LaOs2 on an AlGaN2(10-10) substrate was studied in ML-r2SCAN with HSE06 band edges (remark: this method failed a lab check), where its electron barrier equals 2.06 eV.

Within ML-r2SCAN with HSE06 band edges, GdB2 on a GaAs(100) substrate (remark: this method failed a lab check; 4f levels left out) is found to have an electron barrier of 0.35 eV.

YGa on an AlGaN2(10-10) substrate was studied in ML-r2SCAN with HSE06 band edges (remark: this method failed a lab check), where its electron barrier equals 1.80 eV.

ScAl3 on a ZnO(0001) substrate was studied in ML-r2SCAN with HSE06 band edges (remark: this method failed a lab check), where its electron barrier equals -0.62 eV.

CuS2 on a N-terminated diamond(100) substrate was studied in ML-r2SCAN with HSE06 band edges (remark: this method failed a lab check), where its electron barrier equals 3.07 eV.

Pd2Si on 6H-SiC(0001) was studied in ML-r2SCAN with HSE06 band edges (remark: this method failed a lab check), where its electron barrier equals 1.39 eV.

Within ML-r2SCAN with HSE06 band edges, Re on a N-terminated diamond(100) substrate (remark: this method failed a lab check) is found to have an electron barrier of 3.24 eV.

Within ML-r2SCAN with HSE06 band edges, PdCu3 on an InGaP2(001) substrate (remark: this method failed a lab check) is found to have an electron barrier of 0.88 eV.

Within ML-r2SCAN with HSE06 band edges, ZrGa on an AlN(10-10) substrate (remark: this method failed a lab check) is found to have an electron barrier of 2.51 eV.

Ni2In3 on an AlSb(110) substrate was studied in ML-r2SCAN with HSE06 band edges (remark: this method failed a lab check), where its electron barrier equals 0.97 eV.

Rh2Si on α-Ga2O3(0001) was studied in ML-r2SCAN with HSE06 band edges (remark: this method failed a lab check), where its electron barrier equals 1.00 eV.

Ni2In3 on a ZnSe(110) substrate was studied in ML-r2SCAN with HSE06 band edges (remark: this method failed a lab check), where its electron barrier equals 1.01 eV.

Ti2N on an AlAs(110) substrate was studied in ML-r2SCAN with HSE06 band edges (remark: this method failed a lab check), where its electron barrier equals 0.78 eV.

IrGa on an InGaAs2(001) substrate was studied in ML-r2SCAN with HSE06 band edges (remark: this method failed a lab check), where its electron barrier equals -0.05 eV.

Within ML-r2SCAN with HSE06 band edges, HfGe2 on an α-Ga2O3(11-20) substrate (remark: this method failed a lab check) is found to have an electron barrier of 0.36 eV.

LaRu2 on an AlN(000-1) substrate was studied in ML-r2SCAN with HSE06 band edges (remark: this method failed a lab check), where its electron barrier equals 2.92 eV.

Within ML-r2SCAN with HSE06 band edges, Lu5Si3 on an InAs(110) substrate (remark: this method failed a lab check) is found to have an electron barrier of -0.52 eV.

PtSb on Ge(111) was studied in ML-r2SCAN with HSE06 band edges (remark: this method failed a lab check), where its electron barrier equals 0.70 eV.

Within ML-r2SCAN with HSE06 band edges, ScPt on 6H-SiC(0001) (remark: this method failed a lab check) is found to have an electron barrier of 1.17 eV.

Within ML-r2SCAN with HSE06 band edges, Hf4CuSi4 on an O-terminated diamond(111) substrate (remark: this method failed a lab check) is found to have an electron barrier of 2.94 eV.

Within ML-r2SCAN with HSE06 band edges, Y3Ge5 on a ZnO(0001) substrate (remark: this method failed a lab check) is found to have an electron barrier of -0.44 eV.

Zr3Cu4Si2 on a GaN(0001) substrate was studied in ML-r2SCAN with HSE06 band edges (remark: this method failed a lab check), where its electron barrier equals 0.52 eV.

Within ML-r2SCAN with HSE06 band edges, Er2Pt on a diamond(100) substrate (remark: this method failed a lab check; 4f levels left out) is found to have an electron barrier of 4.37 eV.

Within ML-r2SCAN with HSE06 band edges, CuSe2 on Si(001) (remark: this method failed a lab check) is found to have an electron barrier of 0.27 eV.